Estimates, from a fitted model

compound | ML-estimated band gap [electron-volts]
Dy1.5Bi0.5Se3 0.9
SiPbS3 2.6
MoPr3O6Br3 2.8
Ba2Sb2Se5 1.3
C0.92N0.08 2.1
Mg0.8Mn0.2CO3 5.0
BaK2SnO0.2S3.8 3.2
PrLiS2 [R-3m] 2.9
Eu1.95La0.05O3 4.3
Gd0.92La0.08N 1.3
Ca2CuAs2O8 3.1
CsCd4Al5Se12 2.7
Ga0.6Sb1.4Te0.3 0.50
AgGaSiS4 3.4
ZnNa2Ge3O8 4.6
CaIrO6Y2 0.8
Cs4TePb3I12 1.5
Si0.9Al0.1 0.8
Ba2MgN2 1.2
V2Nb2CaO11 2.2
Li4.15Cr0.85TeO6 2.8
EuZn0.9Mn0.1B5O10 [P2_1/c] 3.7
Li2Tm2Sb2Mo4O19 3.2
Lu1.95Y0.05WFeO6 [Pnma] 1.0